Estimated by a model fitted to DFT

Calculations on CaF2-type NiSi2(111) with a hexagonal WB2(0001) overlayer with ML-estimated r2SCAN+rVV10 yield a work of interfacial separation of 3.94 J m⁻². With ML-estimated r2SCAN+rVV10, we obtain for hexagonal BaAgSb(10-10) with a hexagonal FeSn(0001) overlayer (remark: this method failed a lab check: work of separation) a work of interfacial separation of 1.21 J m⁻². With ML-estimated r2SCAN+rVV10, we obtain for Rh(111)/YAlO3(001) (remark: this method failed a lab check: a work of adhesion's change between two substrates) a work of separation (WoS) of 1.72 J m⁻². Calculations on CrB-type TaB(010) with a TaN(10-11) (P-62m) overlayer with ML-estimated r2SCAN+rVV10 yield a work of interfacial separation of 4.36 J m⁻². With ML-estimated r2SCAN+rVV10, we obtain for Chevrel-phase Mo3Te4(01-12) with a full-Heusler Co2MnGe(110) overlayer a work of interfacial separation of 1.62 J m⁻². With ML-estimated r2SCAN+rVV10, we obtain for orthorhombic ThS2(001) with an orthorhombic WTe2(001) overlayer (remark: this method failed a lab check: work of separation) a work of interfacial separation of 0.4 J m⁻². With ML-estimated r2SCAN+rVV10, we obtain for TiSi2(001) (Cmcm) with a hexagonal Hf(0001) overlayer a work of interfacial separation of 4.17 J m⁻². With ML-estimated r2SCAN+rVV10, we obtain for tetragonal CaO2(001) with a chalcopyrite CaGeN2(001) overlayer a work of interfacial separation of 0.92 J m⁻².